{"compound": "C11H17ClO2", "space_group": "P-1", "system": "O migration by the vacancy mechanism, charge: -2, path: the easiest", "method": "ML-HSE06 on a learned potential's paths", "migration barrier [eV]": 1.11}
{"compound": "Ga2As5Pd15Ru10Pb3", "space_group": "R-3m, No. 166", "system": "vacancy-mediated palladium self-diffusion, path: the easiest", "method": "ML-r²SCAN on a learned potential's paths", "migration barrier [eV]": 1.17}
{"compound": "VO4", "space_group": "Pnma, No. 62", "system": "interstitial vanadium diffusion, path: the easiest", "method": "ML-r²SCAN on a learned potential's paths", "migration barrier [eV]": 1.23}
{"compound": "CaS", "space_group": "Fm-3m, No. 225", "system": "vacancy-mediated calcium self-diffusion, ion charge: 2, path: the easiest", "method": "ML-r²SCAN+rVV10 on a learned potential's paths", "migration barrier [eV]": 1.93}
{"compound": "Ga9Al3O17", "space_group": "R3m", "system": "O migration by the vacancy mechanism, charge: 2, path: the easiest", "method": "ML-r²SCAN+U on a learned potential's paths", "migration barrier [eV]": 1.36}
{"compound": "BaCuScTe2S", "space_group": "Cmcm, No. 63", "system": "vacancy-mediated copper self-diffusion, ion charge: 1, path: the easiest", "method": "ML-HSE06 on a learned potential's paths", "migration barrier [eV]": 0.99}
{"compound": "CaBi2ZrS6", "space_group": "C2, No. 5", "system": "interstitial sulfur diffusion, path: the easiest", "method": "ML-HSE06 on a learned potential's paths", "migration barrier [eV]": 0.69}
{"compound": "Ca3Pd4Ge4", "space_group": "I-43m", "system": "Ge migration by the interstitial mechanism, path: the easiest", "method": "ML-r²SCAN on a learned potential's paths", "migration barrier [eV]": 0.44}
{"compound": "In2AsP", "space_group": "P-4m2, No. 115", "system": "vacancy-mediated indium self-diffusion, ion charge: 3, path: the easiest", "method": "ML-r²SCAN on a learned potential's paths", "migration barrier [eV]": 1.55}
{"compound": "Ga3IrO6", "space_group": "P21/m", "system": "O migration by the vacancy mechanism, charge: -2, path: the easiest", "method": "ML-HSE06 on a learned potential's paths", "migration barrier [eV]": 1.35}
{"compound": "SrWO4", "space_group": "I41/a, No. 88", "system": "vacancy-mediated strontium self-diffusion, ion charge: 2, path: the easiest", "method": "ML-r²SCAN on a learned potential's paths", "migration barrier [eV]": 1.83}
{"compound": "LaPdSn", "space_group": "P63/mmc, No. 194", "system": "interstitial tin diffusion, path: the easiest", "method": "ML-r²SCAN on a learned potential's paths", "migration barrier [eV]": 0.45}
{"compound": "Sr8AsP3Br4", "space_group": "Pmc21, No. 26", "system": "vacancy-mediated strontium self-diffusion, ion charge: 1, path: the easiest", "method": "ML-HSE06 on a learned potential's paths", "migration barrier [eV]": 0.86}
{"compound": "CaLa2Bi10O19", "space_group": "C2, No. 5", "system": "interstitial calcium diffusion, ion charge: 2, path: the easiest", "method": "ML-HSE06 on a learned potential's paths", "migration barrier [eV]": 0.90}
{"compound": "BaB2Se4", "space_group": "I4/m, No. 87", "system": "vacancy-mediated barium self-diffusion, ion charge: 2, path: the easiest", "method": "ML-HSE06 on a learned potential's paths", "migration barrier [eV]": 1.12}
{"compound": "Gd3Y3Fe2O12", "space_group": "Ia-3, No. 206", "system": "interstitial gadolinium diffusion, ion charge: 3, path: the easiest", "method": "ML-HSE06 on a learned potential's paths", "migration barrier [eV]": 1.55}